Estimates for ideal, clean interfaces

According to surrogate r2SCAN+rVV10, a film of TiGa$_3$(101) on rubidium hexachlorostannate (111) (remark: this method failed a lab check: work of separation) has a W$_{sep}$ of 0.8 J/m^2. At the surrogate r2SCAN+rVV10 level, a film of tetragonal hafnium oxide (001) on indium niobate (010) shows a W$_{sep}$ of 2.04 J/m^2. According to surrogate r2SCAN+rVV10, a lithium(110)/barium oxide (110) stack (remark: this method failed a lab check: a work of adhesion's change between two substrates) has a W$_{sep}$ of 1.22 J/m^2. At the surrogate r2SCAN+rVV10 level, a tantalum(110)/sodium fluoride (001) stack (remark: this method failed a lab check: a work of adhesion's change between two substrates) shows a W$_{sep}$ of 0.46 J/m^2. At the surrogate r2SCAN+rVV10 level, R-3c LaAlO3(10-14) on F-43m SiGe(110) shows a W$_{sep}$ of 2.38 J/m^2. According to surrogate r2SCAN+rVV10, P6/mmm YSi2(10-11) on 4H SiC(11-20) (remark: this method failed a lab check: work of separation) has a W$_{sep}$ of 2.04 J/m^2. At the surrogate r2SCAN+rVV10 level, Pm-3m Mg3NF3(100) on Fm-3m KF(100) shows a W$_{sep}$ of 0.75 J/m^2. According to surrogate r2SCAN+rVV10, a film of tetragonal molybdenum dioxide (101) on nickel antimonide (10-10) has a W$_{sep}$ of 1.24 J/m^2. According to surrogate r2SCAN+rVV10, a film of iridium(100) on iridium triphosphide (110) (remark: this method failed a lab check: work of separation) has a W$_{sep}$ of 4.32 J/m^2. According to surrogate r2SCAN+rVV10, a film of bismuth oxyfluoride (001) on barium zirconate (100) has a W$_{sep}$ of 0.86 J/m^2. According to surrogate r2SCAN+rVV10, Fm-3m TiC(100) on Cmcm NbB(001) has a W$_{sep}$ of 3.5 J/m^2. At the surrogate r2SCAN+rVV10 level, Fd-3m LiGa(110) on I41md NbP(001) shows a W$_{sep}$ of 2.7 J/m^2. At the surrogate r2SCAN+rVV10 level, a film of Zr$_9$S$_2$(101) on ditantalum nitride (10-10) shows a W$_{sep}$ of 4.34 J/m^2. At the surrogate r2SCAN+rVV10 level, a film of ScNi$_2$(111) on tantalum(110) shows a W$_{sep}$ of 4.92 J/m^2. According to surrogate r2SCAN+rVV10, a lead(111)/yttrium orthoaluminate (010) stack (remark: this method failed a lab check: a work of adhesion's change between two substrates) has a W$_{sep}$ of 1.13 J/m^2. According to surrogate r2SCAN+rVV10, a film of TiAlN$_2$(110) [rock salt (100)] on LaCu$_2$(10-11) has a W$_{sep}$ of 1.46 J/m^2.